Estimated by a model fitted to DFT

At the estimated r2SCAN+rVV10 level, the HfO2(−111) (baddeleyite structure)/Zn(0001) interface (remark: this method failed a lab check: a work of adhesion's change between two substrates) shows an ideal work of separation of 0.7 J m-2.
According to estimated r2SCAN+rVV10, cubic ScAs(100) deposited on rhombohedral As(0001) has an ideal work of separation of 0.5 J m-2.
At the estimated r2SCAN+rVV10 level, bcc Na(110) deposited on cubic C(110) (remark: this method failed a lab check: work of separation) shows an ideal work of separation of 1.6 J m-2.
According to estimated r2SCAN+rVV10, hexagonal VP(10-10) deposited on cubic TbHg(110) has an ideal work of separation of 2.3 J m-2.
At the estimated r2SCAN+rVV10 level, fcc Pd(110) deposited on orthorhombic ScGe(001) shows an ideal work of separation of 3.8 J m-2.
According to estimated r2SCAN+rVV10, orthorhombic MgGeN2(010) deposited on zinc-blende BeTe(110) has an ideal work of separation of 1 J m-2.
According to estimated r2SCAN+rVV10, P21/m ZrSe3(001) on C2/c BiO2(100) has an ideal work of separation of 0.2 J m-2.
At the estimated r2SCAN+rVV10 level, perovskite SrBiO3(10-1) deposited on cubic AlSb(110) shows an ideal work of separation of 2.3 J m-2.
According to estimated r2SCAN+rVV10, β-W(110) deposited on tetragonal Ba2HfS4(110) (remark: this method failed a lab check: work of separation) has an ideal work of separation of 2.1 J m-2.
According to estimated r2SCAN+rVV10, hexagonal ScTe(10-13) deposited on cubic Fe(100) has an ideal work of separation of 2.9 J m-2.
At the estimated r2SCAN+rVV10 level, B2 YAg(100) deposited on D03 LaMg3(100) shows an ideal work of separation of 2.3 J m-2.
According to estimated r2SCAN+rVV10, the SiO2(111) (α-cristobalite structure)/Re(0001) interface (remark: this method failed a lab check: a work of adhesion's change between two substrates) has an ideal work of separation of 1 J m-2.